# Values estimated by a neural network for materials that may not exist (not calculations)

| Compound | Space group | Case | Theory | Remark | Result |
|---|---|---|---|---|---|
| Y<sub>8</sub>Mn<sub>12</sub>AlV<sub>12</sub>Sn<sub>3</sub>Au<sub>4</sub> | P4/mmm | - | ML-r2SCAN | - | reflectance at a wavelength of 633 nm 50 % |
| NaRhTiO<sub>4</sub> | Imma | - | ML-r2SCAN shifted to the HSE06 gap | - | Δn(589 nm) 0.24 |
| Hf<sub>2</sub>Co | C2/m | - | ML-r2SCAN | - | spectral extent of optical hyperbolicity 0.00 eV |
| Sm<sub>5</sub>Mn<sub>3</sub>S | P6<sub>3</sub>/mcm | - | ML-r2SCAN | - | unscreened free-carrier plasma energy ħω_p 1.6 eV |
| K<sub>3</sub>ZnF<sub>5</sub> | I4/mcm | - | ML-r2SCAN+rVV10 | - | in-plane (ab) electron effective mass 0.6 m0 |
| BaCaTb2Ir | P4/mmm | - | ML-r2SCAN | - | reflectance at a wavelength of 450 nm 47 % |
| MgF<sub>2</sub> | P4<sub>2</sub>/mnm | point defect Si<sub>F</sub>, in the growth that favours it most | ML-r2SCAN with HSE06 band edges | further charges may be stable | formation energy in the -1 charge state with the Fermi level at the valence band maximum 11.2 eV |
| LaAlTeO6 | P-31c | - | ML-r2SCAN | - | in-plane (ab) hole effective mass 5 m0 |
| BaAgYSe2S | Cmcm | - | ML-r2SCAN | - | maximum phonon wavenumber 270 cm⁻¹ |
| Ba<sub>2</sub>MoF<sub>8</sub> | C2/m | - | ML-HSE06 | - | index of refraction 1.49 |
| ordered Zr<sub>0.875</sub>Ti<sub>0.125</sub>O<sub>2</sub> | P1 | - | ML-r2SCAN shifted to the HSE06 gap | - | direct absorption onset at α = 1 μm⁻¹ 4.9 eV |
| VP4 on AlGaN2(10-10) | - | - | ML-r2SCAN with HSE06 band edges | this method failed a lab check | E<sub>F</sub> − E<sub>v</sub> at the interface 2.8 eV |